| formula | space group | case | theory | ionization potential [eV] |
|---|---|---|---|---|
| NaGdTi2O6 | Pmc21 | (021) surface | ML-r2SCAN | 6.37 |